Within ML-r2SCAN, In3Lu/a-HfO2 (remark: a learned potential made the glass; this method failed a lab check) is found to have an effective gate work function φ_m,eff of 3.5 eV.
In3Cu on amorphous Al2O3 was studied in ML-r2SCAN (remark: a learned potential made the glass; this method failed a lab check), where its effective gate work function φ_m,eff equals 4.0 eV.
crystalline RhW/a-HfO2, with 4.5 O/nm² at the interface was studied in ML-r2SCAN (remark: a learned potential made the glass; this method failed a lab check), where its effective gate work function φ_m,eff equals 4.8 eV.
GaV/a-ZrO2 was studied in ML-r2SCAN (remark: a learned potential made the glass; this method failed a lab check), where its effective gate work function φ_m,eff equals 4.1 eV.
Sb/a-ZrO2, with 2 O/nm² at the interface was studied in ML-r2SCAN (remark: a learned potential made the glass; this method failed a lab check), where its effective gate work function φ_m,eff equals 4.7 eV.
crystalline Hf3WC4/a-HfO2 was studied in ML-r2SCAN (remark: a learned potential made the glass; this method failed a lab check), where its effective gate work function φ_m,eff equals 4.0 eV.
Within ML-r2SCAN, PdRh/a-SiO2 (remark: a learned potential made the glass; this method failed a lab check) is found to have an effective gate work function φ_m,eff of 4.7 eV.
YZr/a-HfO2 was studied in ML-r2SCAN (remark: a learned potential made the glass; this method failed a lab check), where its effective gate work function φ_m,eff equals 3.3 eV.
crystalline NbW on amorphous HfO2 was studied in ML-r2SCAN (remark: a learned potential made the glass; this method failed a lab check), where its effective gate work function φ_m,eff equals 3.9 eV.
Within ML-r2SCAN, Ti3Os/a-HfO2 (remark: a learned potential made the glass; this method failed a lab check) is found to have an effective gate work function φ_m,eff of 3.6 eV.
crystalline W3TaC4 on amorphous Al2O3 with 2 O/nm² between them was studied in ML-r2SCAN (remark: a learned potential made the glass; this method failed a lab check), where its effective gate work function φ_m,eff equals 5.0 eV.
Mn3Ta/a-Al2O3, with 4.5 O/nm² at the interface was studied in ML-r2SCAN (remark: a learned potential made the glass; this method failed a lab check), where its effective gate work function φ_m,eff equals 4.4 eV.
largely disordered Sc3Ni/a-Al2O3 was studied in ML-r2SCAN (remark: a learned potential made the glass; this method failed a lab check), where its effective gate work function φ_m,eff equals 3.3 eV.
Within ML-r2SCAN, crystalline PdRu/a-Al2O3 (remark: a learned potential made the glass; this method failed a lab check) is found to have an effective gate work function φ_m,eff of 5.0 eV.
Al3Sb/a-HfO2 was studied in ML-r2SCAN (remark: a learned potential made the glass; this method failed a lab check), where its effective gate work function φ_m,eff equals 3.5 eV.
Within ML-r2SCAN, NiSc on amorphous SiO2 (remark: a learned potential made the glass; this method failed a lab check) is found to have an effective gate work function φ_m,eff of 3.4 eV.